Machine-learning estimates, not calculations

## Pm3̄m YbHg(100) deposited on P6/mmm FeSn(202̄1)
ML-estimated r2SCAN+rVV10 results
W_sep: 1.9 J/m2

## RuAl(110) bonded to RuB₂(110) (ruthenium diboride structure)
ML-estimated r2SCAN+rVV10 results
remark: this method has passed no lab check, and failed one on pairs that react
W_sep: 4.3 J/m2

## P-62m Pd2Ge(11-21) on P3121 Te(10-10)
ML-estimated r2SCAN+rVV10 results
remark: this method failed a lab check: work of separation
W_sep: 1.1 J/m2

## Pm3̄m YZn(100) deposited on Cmcm Ca₃VN₃(100)
ML-estimated r2SCAN+rVV10 results
remark: this method failed a lab check: work of separation
W_sep: 1.4 J/m2

## I4₁/a BaWO₄(001) deposited on Fd3̄m MgAl₂O₄(100)
ML-estimated r2SCAN+rVV10 results
W_sep: 1.9 J/m2

## P6₃/mmc Sm(0001) deposited on P6₃/mmc Sr(0001)
ML-estimated r2SCAN+rVV10 results
W_sep: 1.3 J/m2

## Pm-3m ScPt(111) on R-3m Bi2Se3(0001)
ML-estimated r2SCAN+rVV10 results
remark: this method failed a lab check: work of separation
W_sep: 1.8 J/m2

## P4/mmm FePd(101) deposited on P4/nmm InBi(102)
ML-estimated r2SCAN+rVV10 results
W_sep: 1.8 J/m2

## Ca(111) bonded to Ni₂Si(101) (Co2Si structure)
ML-estimated r2SCAN+rVV10 results
remark: this method has passed no lab check, and failed one on pairs that react
W_sep: 2.6 J/m2

## P63/m Nb3S4(10-10) on P63/mmc Re(10-10)
ML-estimated r2SCAN+rVV10 results
W_sep: 2.3 J/m2

## Be(0001) on N-ended Ta2N(0001) (ε-Fe2N structure)
ML-estimated r2SCAN+rVV10 results
remark: this method has passed no lab check, and failed one on pairs that react
W_sep: 2.8 J/m2

## P6/mmm ThNi2(0001) on P63/mmc CrSb(0001)
ML-estimated r2SCAN+rVV10 results
W_sep: 4.4 J/m2

## Na(110) bonded to IrO₂(110) (rutile structure)
ML-estimated r2SCAN+rVV10 results
remark: this method has passed no lab check, and failed one on pairs that react
W_sep: 2.2 J/m2

## P4/mbm V3B2(201) on I-42d CuInSe2(110)
ML-estimated r2SCAN+rVV10 results
remark: this method failed a lab check: work of separation
W_sep: 2.2 J/m2

## Fm3̄m Ag(110) deposited on P6₃/mmc Zr(0001)
ML-estimated r2SCAN+rVV10 results
W_sep: 2.9 J/m2

## I4₁md NbAs(001) deposited on Fm3̄m PaAs(100)
ML-estimated r2SCAN+rVV10 results
W_sep: 3.4 J/m2

## Pnma LaYO₃(001) deposited on R3̄m CuInO₂(011̄2)
ML-estimated r2SCAN+rVV10 results
W_sep: 1.4 J/m2

## F4̄3m TiNiSn(110) deposited on C2/m Al₂O₃(100)
ML-estimated r2SCAN+rVV10 results
W_sep: 0.8 J/m2

## P6₃/mmc Nb₂GaC(0001) deposited on Pm3̄m Ni₃Si(110)
ML-estimated r2SCAN+rVV10 results
W_sep: 5 J/m2

## R3̄m KPrS₂(101̄4) deposited on F4̄3m InAs(100)
ML-estimated r2SCAN+rVV10 results
W_sep: 0.6 J/m2

## Cmcm SrSn(010) deposited on C2/m Nb₂Se(001)
ML-estimated r2SCAN+rVV10 results
W_sep: 0.9 J/m2

## P6₃/mmc AlTi₄N₃(0001) deposited on Pm3̄m TmTl(100)
ML-estimated r2SCAN+rVV10 results
W_sep: 3.3 J/m2

## Fm3̄m CsF(100) deposited on Pm3̄m BaZrO₃(100)
ML-estimated r2SCAN+rVV10 results
W_sep: 1.6 J/m2

## Pm-3m HoHg(100) on P-31m SrSb2O6(10-12)
ML-estimated r2SCAN+rVV10 results
remark: this method failed a lab check: work of separation
W_sep: 3.7 J/m2

## R-3m PdCoO2(01-12) on F-43m AlAs(110)
ML-estimated r2SCAN+rVV10 results
remark: this method failed a lab check: work of separation
W_sep: 1.3 J/m2

## Pm3̄m SrMg(111) deposited on Cmc2₁ MoP₂(010)
ML-estimated r2SCAN+rVV10 results
W_sep: 2 J/m2

## Pm3̄m SmRh(100) deposited on Fm3̄m CeO₂(111)
ML-estimated r2SCAN+rVV10 results
remark: this method failed a lab check: work of separation
W_sep: 2.5 J/m2

## P6/mmm LaZn₅(112̄1) deposited on Fm3̄m TaN(100)
ML-estimated r2SCAN+rVV10 results
W_sep: 1.8 J/m2

## Cmcm YGe₃(010) deposited on Cmcm ScGe₂(001)
ML-estimated r2SCAN+rVV10 results
W_sep: 2.1 J/m2

## Pnma SnSe(100) deposited on Fm3̄m Ar(110)
ML-estimated r2SCAN+rVV10 results
W_sep: 0.1 J/m2

## R3̄m NiCl₂(0001) deposited on Fm3̄m CaF₂(111)
ML-estimated r2SCAN+rVV10 results
W_sep: 0.2 J/m2

## Pb(001) on TiO2(110) (rutile structure)
ML-estimated r2SCAN+rVV10 results
remark: this method failed a lab check: a work of adhesion's change between two substrates
W_sep: 0.7 J/m2